# Values estimated by a neural network for possibly hypothetical materials (not first-principles results)

Q: What does ML-r²SCAN give for MgZnS2 in I-42d?
A: The vibrational free energy at 50 K is 42.6 meV atom⁻¹.

Task: estimate the ML-r2SCAN+rVV10 result for Lu2Cd6Se6S3 in Cm.
Answer: vibrational free energy at 50 K 24.6 meV atom⁻¹

Task: estimate the ML-r2SCAN+rVV10 result for Cd7HgTe8 in F-43m.
Answer: vibrational free energy at 50 K 15.7 meV atom⁻¹

Q: What does ML-r2SCAN+rVV10 give for AgGe3Br2F14 in Pnma, #62?
A: The vibrational free energy at 50 K is 52.4 meV atom⁻¹.

Q: What does ML-r2SCAN+rVV10 give for C8H20Fe3N2O14P4 in P-1, #2?
A: The vibrational free energy at 50 K is 190.6 meV atom⁻¹.

Q: What does ML-r2SCAN+U give for BaV2O(PO4)2 in Pnma, #62?
A: The vibrational free energy at 50 K is 86.3 meV atom⁻¹.

Task: estimate the ML-r²SCAN result for Ni3Se in Cmcm, #63.
Answer: vibrational free energy at 50 K 32.9 meV atom⁻¹

Q: What does ML-r²SCAN give for Ta2NbV12Cu6Si21 in Ibam, #72?
A: The vibrational free energy at 50 K is 51.0 meV atom⁻¹.

Task: estimate the ML-r²SCAN result for Ag2Zn2P3O9N in P213, #198.
Answer: vibrational free energy at 50 K 83.7 meV atom⁻¹

Q: What does ML-r²SCAN give for Ti2ZrRu4Sb4 in I-42m, #121?
A: The vibrational free energy at 50 K is 32.9 meV atom⁻¹.

Q: What does ML-r²SCAN give for Eu2InIrO6 in C2/m, #12?
A: The vibrational free energy at 50 K is 55.4 meV atom⁻¹.

Q: What does ML-r²SCAN give for Tm2Fe2Si2C in R3m, #160?
A: The vibrational free energy at 50 K is 49.9 meV atom⁻¹.

Q: What does ML-r2SCAN+rVV10 give for Nb4AtI3O8 in C2/c, #15?
A: The vibrational free energy at 50 K is 53.9 meV atom⁻¹.

Task: estimate the ML-r2SCAN+rVV10 result for BiBr2Cl in C2/m, #12.
Answer: vibrational free energy at 50 K 16.7 meV atom⁻¹

Task: estimate the ML-r²SCAN result for CsScO2 in R-3m, #166.
Answer: vibrational free energy at 50 K 49.0 meV atom⁻¹

Q: What does ML-r²SCAN give for ZnZrO3 in R3c?
A: The vibrational free energy at 50 K is 60.3 meV atom⁻¹.